Rough figures, taken from calculations and perturbed at random.

With approximate r2SCAN, the segregation energy at the deepest site for Sc-doped hcp-Co at 850 K is -0.41 eV.
Q: What is the approximate r2SCAN segregation energy at the deepest site for boron in cobalt at 700 K? A: -2.18 eV.
Approximate r2SCAN segregation energy at the deepest site for zinc in ruthenium at 750 K: about -0.8 eV.
Turning to beryllium in iridium at 900 K, the approximate r2SCAN segregation energy at the deepest site amounts to -1.36 eV.
The segregation energy at the deepest site for vanadium in Ta at 900 K, according to approximate r2SCAN, is -0.59 eV.
With the approximate r2SCAN functional, the segregation energy at the deepest site for antimony in iridium at 750 K works out to about -1.34 eV.
The approximate r2SCAN functional places the segregation energy at the deepest site for O in hcp Co at 450 K at about -0.87 eV.
The entry for lanthanum in molybdenum at 900 K records the approximate r2SCAN segregation energy at the deepest site as about -2.5 eV.
The approximate r2SCAN value of the segregation energy at the deepest site for sulfur in palladium at 700 K is about -1.6 eV.
At the approximate r2SCAN level, the segregation energy at the deepest site for Tc in Au at 500 K is 0.02 eV.
Within approximate r2SCAN, the segregation energy at the deepest site for hydrogen in cobalt at 550 K comes to 0.0 eV.
